{"formula": "MnPo", "sg": "P1", "xc": "ML-r2SCAN+rVV10", "effective mass of electrons [m₀]": 1.38}